Task: estimate the ML-r2SCAN+rVV10 result for SrMg5Sb4 [P-3m1, trigonal].
Answer: compression modulus 45 GPa

Q: What does ML-r2SCAN meta-GGA give for TaNiAu2 [P4/mmm, tetragonal]?
A: The compression modulus is 198 GPa.

Q: What does ML-r2SCAN meta-GGA give for ErAlZn3P2S4 [P21/c]?
A: The compression modulus is 74 GPa.

Task: estimate the ML-r2SCAN+rVV10 result for rhodium monohydride [F-43m, cubic].
Answer: compression modulus 224 GPa

Q: What does ML-r2SCAN meta-GGA give for Fe4Au3Al4 [I4/mmm, tetragonal]?
A: The compression modulus is 142 GPa.

Q: What does ML-r2SCAN meta-GGA give for InLaS4 [P4/nbm, tetragonal]?
A: The compression modulus is 57 GPa.

Task: estimate the ML-r2SCAN meta-GGA result for Ba2Li2ZrO5 [C2/m].
Answer: compression modulus 96 GPa

Task: estimate the ML-r2SCAN meta-GGA result for ScV10Sn [I4122, tetragonal].
Answer: compression modulus 138 GPa

Q: What does ML-r2SCAN meta-GGA give for Cd2Cr3RhS8 [P4332]?
A: The compression modulus is 91 GPa.

Q: What does ML-r2SCAN meta-GGA give for Mn3Co3Si2 [R3m, rhombohedral]?
A: The compression modulus is 195 GPa.

Task: estimate the ML-r2SCAN+U result for LiSrCu4V3O13 [P21, monoclinic].
Answer: compression modulus 79 GPa

Task: estimate the ML-r2SCAN meta-GGA result for NiCuZn4 [C2/m].
Answer: compression modulus 132 GPa